Estimates for ideal, clean interfaces

| Formula | Theory | Remark | W_sep [J m⁻²] |
|---|---|---|---|
| Fm-3m Pt(100) on Ima2 Sr2In2O5(100) | ML-estimated r2SCAN+rVV10 | this method failed a lab check: work of separation | 2.1 |
| Cu (110) (Fm-3m) on top of BaNbO3 (110) (Pm-3m) | ML-estimated r2SCAN+rVV10 | - | 1.3 |
| Pnma SrCaSi(100) on F-43m BN(111)A | ML-estimated r2SCAN+rVV10 | - | 1.8 |
| O-terminated PdCoO2 (0001) (delafossite type)/CuAu (101) interface | ML-estimated r2SCAN+rVV10 | this method has passed no lab check, and failed one on pairs that react | 2.7 |
| R-3m PtCoO2(01-12) on P4/mmm TiAl(101) | ML-estimated r2SCAN+rVV10 | - | 3.6 |
| RuSi (110) (caesium chloride type)/Sc (0001) interface | ML-estimated r2SCAN+rVV10 | this method has passed no lab check, and failed one on pairs that react | 3.6 |
| In (101) (I4/mmm) on top of MoGe2 (100) (Pnma) | ML-estimated r2SCAN+rVV10 | - | 1.8 |
| R-3m Bi(0001) on I4/mcm TlInSe2(100) | ML-estimated r2SCAN+rVV10 | this method failed a lab check: work of separation | 0.3 |
| Pd (100) (Fm-3m) on top of Y4C5 (110) (Pbam) | ML-estimated r2SCAN+rVV10 | - | 3.4 |
| PdS (001) (P42/m) on top of CdTe (100) (F-43m) | ML-estimated r2SCAN+rVV10 | - | 0.9 |
| WC (10-10) (P-6m2) on top of InGaAs2 (001) (P-4m2) [zincblende (100)] | ML-estimated r2SCAN+rVV10 | this method failed a lab check: work of separation | 1.7 |
| Pd4Se (110) (P-421c) on top of Ti2AlN (0001) (P63/mmc) | ML-estimated r2SCAN+rVV10 | - | 5.2 |
| NbSe2 (0001) (P63/mmc) on top of Ba2TiO4 (010) (P21/c) | ML-estimated r2SCAN+rVV10 | this method failed a lab check: work of separation | 0.5 |
| SrZrO3 (010) (Pnma) on top of CuAlTe2 (001) (I-42d) | ML-estimated r2SCAN+rVV10 | - | 0.7 |
| I4/mmm Gd2BiO2(101) on Immm Rb2PtS2(001) | ML-estimated r2SCAN+rVV10 | this method failed a lab check: work of separation | 0.5 |
| Ni(111) on LaInO3(001) (orthorhombic perovskite structure) | ML-estimated r2SCAN+rVV10 | this method failed a lab check: a work of adhesion's change between two substrates | 1.9 |
| Co2MnGa (110) (Fm-3m) on top of Rb2PbCl6 (110) (Fm-3m) | ML-estimated r2SCAN+rVV10 | this method failed a lab check: work of separation | 1.6 |
| FePd (001) (P4/mmm) on top of NbPd3 (001) (I4/mmm) | ML-estimated r2SCAN+rVV10 | - | 5.4 |
| Fm-3m Co(110) on Fddd TiSi2(111) | ML-estimated r2SCAN+rVV10 | - | 3.9 |
| Pt2Ge (10-10) (P-62m) on top of Ti3Se4 (10-10) (P63/m) | ML-estimated r2SCAN+rVV10 | - | 1.9 |
| R-3m Bi2Te2Se(0001) on F-43m ZnS(110) | ML-estimated r2SCAN+rVV10 | - | 0.3 |
| SrRuO3 (010) (Pnma) on top of Na3AgO2 (001) (Ibam) | ML-estimated r2SCAN+rVV10 | this method failed a lab check: work of separation | 2 |
| Ta2B (101) (I4/mcm) on top of Fe (110) (Im-3m) | ML-estimated r2SCAN+rVV10 | - | 4.6 |
| La(001) on IrO2(101) (rutile structure) | ML-estimated r2SCAN+rVV10 | this method has passed no lab check, and failed one on pairs that react | 5 |
| Tl (10-10) (P63/mmc) on top of TaS3 (10-2) (P21/m) | ML-estimated r2SCAN+rVV10 | - | 0.4 |
| YP (100) (Fm-3m) on top of Os (0001) (P63/mmc) | ML-estimated r2SCAN+rVV10 | - | 2.7 |
| Ta5B6 (010) (Cmmm) on top of RuO2 (110) (P42/mnm) | ML-estimated r2SCAN+rVV10 | - | 3.6 |
| Fe2O3 (10-11) (R-3c) on top of GaN (10-10) (P63mc) | ML-estimated r2SCAN+rVV10 | - | 1.8 |
| AgScSe2 (10-10) (P-3m1) on top of BaBr2 (101) (Pnma) | ML-estimated r2SCAN+rVV10 | - | 0.6 |
| La2O3 (0001) (P-3m1) on top of ScAlCO (01-12) (R-3m) | ML-estimated r2SCAN+rVV10 | - | 1 |
| Fm-3m Ag(111) on P6/mmm YSi2(10-11) | ML-estimated r2SCAN+rVV10 | - | 1.7 |
| WS2 (0001) (P63/mmc) on top of Ge2Sb2Te5 (0001) (P-3m1) | ML-estimated r2SCAN+rVV10 | - | 0.3 |